# Neural-network predictions for real and hypothetical materials (not calculations)

Ba3Y3Si16W2 in Fmm2; ML-r²SCAN; Im ε_inter at ħω = 0.75 eV 32.4